Values estimated by a neural network for materials that may not exist (not simulated directly)

We ran ML-r²SCAN with HSE06 band edges on substitutional In on the Cd site (InCd) in cubic ordered Cd0.25Zn0.75Se in P-43m (remark: further charges may be stable) and found that its E(0/+1) - E_VBM is 2.10 eV.

We ran ML-DFT (r2SCAN) on the (11-21) facet of hexagonal Ru2Fe3Y in P6/mmm and found that its surface energy σ is 2.10 J/m2.

When monolayer PtTe2 on In(101) is calculated with ML-r²SCAN+rVV10, the unrelaxed interfacial cleavage energy is 0.57 J/m2.

We ran ML-r²SCAN with hybrid band edges on amorphous Zr0.6Sc0.4O1.8 in contact with single-layer MoS2 (remark: a learned potential made the glass; this method failed a lab check) and found that its electron injection barrier is 2.23 eV.

We ran ML-r²SCAN+D4 on Sc4Ti12Ge3Se32 in Pnnm and found that its E_form is -1.28 eV atom⁻¹.

We ran ML-DFT (r2SCAN) on the (101) facet of tetragonal Ru2CeGe2 in I4/mmm and found that its surface energy σ is 1.90 J/m2.

We ran ML-r²SCAN with HSE06 band edges on PdSi on 3C-SiC(110) (remark: this method failed a lab check) and found that its n-SBH is 0.62 eV.

When a neutral vacancy on the Se sublattice (v_Se) in tetragonal VLiSe2 in I-42d (Se-rich chemical potentials) is calculated with ML-DFT (r2SCAN), the formation energy is 3.59 eV.

When Se on the Si site (SeSi) in orthorhombic Zn9MgSi3Se16 in Pnma is calculated with ML-hybrid DFT (HSE06) (remark: further charges may be stable), the E(0/+1) - E_VBM is 0.61 eV.

When Fm-3m SrF2(111) on Fm-3m BaF2(111) is calculated with ML-r²SCAN+rVV10 with HSE06 band edges, the band offset VBM(SrF2) − VBM(BaF2) is -0.10 eV.

We ran ML-DFT (r2SCAN) on the (001) facet of tetragonal Ru2PtSrSi2O10 in P-42_1c and found that its surface energy σ is 1.10 J/m2.

When the TiAl2/Si (110) interface, with interfacial P is calculated with ML-r²SCAN with HSE06 band edges (remark: this method failed a lab check), the n-SBH is 0.29 eV.

When Ba2Si6BiSb3Te16 in P4/m is calculated with ML-r²SCAN+rVV10, the E_form is -0.36 eV atom⁻¹.

When amorphous Ge–Sb–Se (35 at.% Ge, 9 at.% Sb and 56 at.% Se) is calculated with ML-r²SCAN+rVV10 (remark: a learned potential made the glass), the Young modulus is 23.3 GPa.

We ran ML-DFT (r2SCAN) on the (100) facet of cubic NbInSr2O6 in Fm-3m and found that its energy of adsorption of NH3 (r²SCAN meta-GGA) is -1.12 eV.

When Al0.875Ga0.125As0.8125P0.1875/In0.9375Ga0.0625P on Al0.875Ga0.125As(001) is calculated with ML-HSE06 + spin-orbit coupling (remark: this method failed a lab check), the band offset CBM(In0.9375Ga0.0625P) − CBM(Al0.875Ga0.125As0.8125P0.1875) is -0.28 eV.

We ran ML-r²SCAN+rVV10 on amorphous AlTe (atomic ratio Al:Te = 25:75) (remark: a learned potential made the glass) and found that its ΔE_form is -0.19 eV atom⁻¹.

When substitutional Cl on the O site (ClO) in orthorhombic germanium(II) oxide in Pca2_1 is calculated with ML-DD-RSH-CAM (remark: further charges may be stable), the E(0/+1) - E_VBM is 2.11 eV.

When the (30-2) surface of C10H8N6O4Tl2 in P21/c (from the bulk band edges) is calculated with ML-hybrid DFT (HSE06), the IP is 6.29 eV.

We ran ML-r²SCAN+rVV10 on a film of I4/mmm MoSi2 (001) on C2/m CuAl (001) (remark: this method failed a lab check) and found that its work of separation is 3.00 J/m2.

When Co9Ga8Sb2 in P4/mmm is calculated with ML-DFT (r2SCAN), the modulus of elasticity in shear is 53 GPa.

We ran ML-r²SCAN+rVV10 on LaY2Ag3P6Se18 in P-31c and found that its bulk elastic modulus is 27.1 GPa.

When a dilute Si impurity in α-chromium metal is calculated with ML-DFT (r2SCAN), the dissolution energy from the elemental solute is -0.51 eV.

We ran ML-r²SCAN+rVV10 on rhombohedral C12H12CrO6 in R3 and found that its electron effective mass m* is 13.0 m_0.